1. GeSSe (R3̄m): ML-r²SCAN+rVV10 predicted E_g (with SOC) 0.0 eV
2. Y4CPbSb (Cmcm): ML-r²SCAN+rVV10 predicted E_g (with SOC) 0.0 eV
3. AgLaSe₃Sn (P2₁/m): ML-hybrid DFT (HSE06) predicted E_g (with SOC) 1.6 eV
4. AgAu₄V (Pmmm): ML-DFT (r2SCAN) predicted E_g (with SOC) 0.0 eV
5. KNiAuO6 (P312): ML-DFT (r2SCAN) predicted E_g (with SOC) 1.1 eV
6. AcGeIZn (R3̄m): ML-hybrid DFT (HSE06) predicted E_g (with SOC) 0.5 eV
7. Na₄PdS₈Sb₂ (P1̄): ML-hybrid DFT (HSE06) predicted E_g (with SOC) 2.6 eV
8. FeInTe₃ (P4̄2₁m): ML-r²SCAN+rVV10 predicted E_g (with SOC) 0.3 eV
9. BaSrNbCoO6 (I41/amd): ML-DFT (r2SCAN) predicted E_g (with SOC) 0.9 eV
10. NaLaS2 (R-3m): ML-hybrid DFT (HSE06) predicted E_g (with SOC) 3.4 eV
11. Au₆Fe₅Sc (Cmmm): ML-DFT (r2SCAN) predicted E_g (with SOC) 0.0 eV
12. CeMo₂O₈ (P3̄m1): ML-hybrid DFT (HSE06) predicted E_g (with SOC) 3.5 eV